Estimated by a model fitted to DFT

crystal & method & remark & work of separation [J/m²] \\
\hline
Fm$\bar{3}$m NiSi$_2$ (111)/F$\bar{4}$3m GaN (111)A junction & surrogate r2SCAN+rVV10 & this method failed a lab check: work of separation & 2.8 \\
I4/mcm Nb$_5$Ge$_3$ (110)/Pm$\bar{3}$m RbAu (110) junction & surrogate r2SCAN+rVV10 & this method failed a lab check: work of separation & 1.4 \\
Pnma PtSi (011)/Fm$\bar{3}$m Ir (100) junction & surrogate r2SCAN+rVV10 & - & 4.4 \\
P4/nmm TaMoN(001) on P-3m1 Ti2O(0001) & surrogate r2SCAN+rVV10 & - & 3.3 \\